Within ML-r²SCAN, a neutral missing Ra atom in BaRa2SrTa4O14 (space group P-1) (Ra-rich growth conditions) is found to have a formation energy of 9.7 eV. Within ML-r2SCAN+rVV10 with HSE06 band edges, a KCl(100)/ScAl3C3(10-10) stack is found to have a valence-band offset (KCl minus ScAl3C3) of -4.6 eV. Hf4InC2As (space group P-31m) was studied in ML-r²SCAN, where its compression modulus equals 148 GPa. Within ML-r²SCAN, Si(111) with an YIn overlayer, with As segregated at the interface is found to have an interfacial energy γ of -0.2 J/m^2. Within ML-r2SCAN+rVV10, NaLi2ScP2 (space group P-3m1) is found to have a modulus of elasticity in shear of 47 GPa. ZnAl26P27 (space group F-43m) was studied in ML-r²SCAN, where its ΔE_f equals -0.7 eV atom⁻¹. the Cu host with Ca solute at T = 750 K was studied in ML-r²SCAN, where its GB segregation free energy equals -1.3 eV. Within ML-r²SCAN, Hg2Mo2O7 (space group P-1) is found to have an electronic dielectric permittivity ε_el (r2SCAN meta-GGA) of 5.2.